Machine-learning estimates, not calculations

- corundum (Al$_2$O$_3$), Lu–vacancy defect pair (Lu$_{\mathrm{Al}}$–v$_{\mathrm{Al}}$): ML-HSE06 binding energy ((Lu$_{\mathrm{Al}}$-v$_{\mathrm{Al}}$) (q = -1) from Lu$_{\mathrm{Al}}$ (q = 0) + v$_{\mathrm{Al}}$ (q = -1), energy cost of separating the pair) 0.97 eV
- β-SiC, P–S defect pair (P$_{\mathrm{Si}}$–S$_{\mathrm{C}}$): estimated HSE06 (remark: shallow levels aren't counted) (+/2+) charge transition level above the VBM 1.59 eV
- GaN (space group P63mc), Se migration by the vacancy mechanism, wurtzite, on N's site, paired with a vacancy of N, charge 0: estimated HSE06 migration barrier 4.6 eV
- HfO$_2$ (space group Pca2$_1$, #29), Hf–Si defect pair (Hf$_{\mathrm{O}}$–Si$_{\mathrm{Hf}}$): ML-estimated HSE06 (remark: shallow levels aren't counted) (0/2+) charge transition level above the VBM 3.89 eV
- hexagonal La$_2$O$_3$, Al–Co defect pair (Al$_{\mathrm{La}}$–Co$_{\mathrm{i}}$): ML-estimated HSE06 binding energy ((Al$_{\mathrm{La}}$-Co$_{\mathrm{i}}$) (q = 0) from Al$_{\mathrm{La}}$ (q = 0) + Co$_{\mathrm{i}}$ (q = 0), energy cost of separating the pair) 0.61 eV
- alpha-quartz SiO$_2$, Se–Sn defect pair (Se$_{\mathrm{O}}$–Sn$_{\mathrm{Si}}$): ML-HSE06 (remark: shallow levels aren't counted) (-/0) charge transition level above the VBM 6.01 eV
- zircon-type ZrSiO$_4$ (space group I4$_1$/amd, #141), C$_{\mathrm{i}}$ diffusion, charge state -2: estimated r2SCAN migration barrier 1.24 eV
- wurtzite AlN (space group P6$_3$mc, #186), C–Nb defect pair (C$_{\mathrm{N}}$–Nb$_{\mathrm{Al}}$): ML-predicted HSE06 binding energy (Fermi energy at mid-gap, energy cost of separating the pair) 2.03 eV
- Ge-I, Ga–Y defect pair (Ga$_{\mathrm{Ge}}$–Y$_{\mathrm{Ge}}$): estimated HSE06 binding energy ((Ga$_{\mathrm{Ge}}$-Y$_{\mathrm{Ge}}$) (q = -1) from Ga$_{\mathrm{Ge}}$ (q = -1) + Y$_{\mathrm{Ge}}$ (q = -1) + h⁺, energy cost of separating the pair) -0.05 eV
- m-ZrO$_2$, vacancy–N defect pair (v$_{\mathrm{Zr}}$–N$_{\mathrm{i}}$): ML-predicted HSE06 (remark: shallow levels aren't counted) (3-/2-) charge transition level below the CBM 2 eV
- zincblende GaSb (space group F$\bar{4}$3m, #216), diffusion of the Ca$_{\mathrm{Ga}}$-v$_{\mathrm{Ga}}$ complex, charge state +2: ML-estimated HSE06 migration barrier 1.8 eV
- MgO (space group Fm-3m), P on O's site next to Ti on Mg's site: estimated HSE06 binding energy ((P$_{\mathrm{O}}$-Ti$_{\mathrm{Mg}}$) (q = -1) from P$_{\mathrm{O}}$ (q = -1) + Ti$_{\mathrm{Mg}}$ (q = 0), energy cost of separating the pair) 0.63 eV
- tetragonal SrTiO$_3$ (space group I4/mcm, #140), In–H defect pair (In$_{\mathrm{Ti}}$–H$_{\mathrm{i}}$): surrogate HSE06 binding energy ((In$_{\mathrm{Ti}}$-H$_{\mathrm{i}}$) (q = 0) from In$_{\mathrm{Ti}}$ (q = -1) + H$_{\mathrm{i}}$ (q = +1), energy cost of separating the pair) -0.03 eV
- β-Si$_3$N$_4$ (space group P6$_3$/m, #176), Ga–Li defect pair (Ga$_{\mathrm{Si}}$–Li$_{\mathrm{Si}}$): ML-HSE06 binding energy ((Ga$_{\mathrm{Si}}$-Li$_{\mathrm{Si}}$) (q = -4) from Ga$_{\mathrm{Si}}$ (q = -1) + Li$_{\mathrm{Si}}$ (q = -3), energy cost of separating the pair) -1.84 eV
- c-Si, Co–Na defect pair (Co$_{\mathrm{i}}$–Na$_{\mathrm{i}}$): estimated HSE06 (remark: shallow levels aren't counted) (+/2+) charge transition level above the VBM 0.71 eV
- bixbyite In2O3 (space group Ia-3), Ag on In's site next to B on In's site: estimated HSE06 binding energy (Fermi level at the host's own trapped hole's level, energy cost of separating the pair) 0.42 eV
- wurtzite BeO, Se–Y defect pair (Se$_{\mathrm{O}}$–Y$_{\mathrm{Be}}$): ML-estimated HSE06 binding energy (neutral pair from neutral constituents, energy cost of separating the pair) 1.19 eV
- CaF$_2$ (space group Fm$\bar{3}$m, #225), Na–Ni defect pair (Na$_{\mathrm{Ca}}$–Ni$_{\mathrm{Ca}}$): estimated HSE06 (remark: shallow levels aren't counted) (2-/-) charge transition level below the CBM 2.79 eV
- alpha-quartz GeO2 (space group P3121), F on O's site next to interstitial Be: estimated HSE06 binding energy ((F$_{\mathrm{O}}$-Be$_{\mathrm{i}}$) (q = +3) from F$_{\mathrm{O}}$ (q = +1) + Be$_{\mathrm{i}}$ (q = +2), energy cost of separating the pair) -1.09 eV
- ordered Hf$_{0.5}$Zr$_{0.5}$O$_2$ (space group Pc, #7), La–S defect pair (La$_{\mathrm{Hf}}$–S$_{\mathrm{O}}$), alloy with ordered site occupancy: ML-estimated HSE06 binding energy (neutral pair from neutral constituents, energy cost of separating the pair) 1.36 eV
- anatase TiO$_2$, Y–Na defect pair (Y$_{\mathrm{Ti}}$–Na$_{\mathrm{i}}$): ML-estimated HSE06 binding energy (neutral pair from neutral constituents, energy cost of separating the pair) 2.77 eV